Values estimated by a neural network for real and hypothetical materials (not simulated directly).

* Ni2Cr2Se5 (space group P3): ML-r2SCAN+rVV10 size of the spin polarisation at Fermi level 67.1 %
* MnCoNi2Ge2 (space group P3m1): ML-r2SCAN size of the spin polarisation at Fermi level 0.4 %
* monoclinic Sr₂MgReO₆ (space group C2/m): ML-r2SCAN size of the spin polarisation at Fermi level 95.6 %
* ZrFeSn (space group F-43m): ML-r2SCAN size of the spin polarisation at Fermi level 66.6 %
* trigonal Sc₂ReMo₂W₂ (space group P3): ML-r2SCAN+rVV10 size of the spin polarisation at Fermi level 2.1 %
* monoclinic Na₂MnCrTe₄ (space group P2/m): ML-r2SCAN+rVV10 size of the spin polarisation at Fermi level 93.4 %
* rhombohedral BaSr₃Ir₄O₁₂ (space group R-3m): ML-r2SCAN size of the spin polarisation at Fermi level 47.6 %
* tetragonal NdNiSb (space group P4/nmm): ML-r2SCAN (remark: 4f moments left out) size of the spin polarisation at Fermi level 4.1 %
* monoclinic ScTi₃Ni₃Ru₉ (space group C2/m): ML-r2SCAN size of the spin polarisation at Fermi level 2.6 %
* tetragonal Al₂Ti₇V₂N₉ (space group I4/mmm): ML-r2SCAN size of the spin polarisation at Fermi level 0.1 %
* tetragonal V₈FeRh₂₃ (space group P4/mmm): ML-PBEsol size of the spin polarisation at Fermi level 1.3 %
* CrS2 (space group P-3m1): ML-rev-vdW-DF2 size of the spin polarisation at Fermi level 73.0 %